# Machine-learning estimates for real and hypothetical materials (not simulated directly)

When In2Ga4S9 [P-4n2] is calculated with ML-r2SCAN+rVV10, the predicted band gap is 1.98 eV.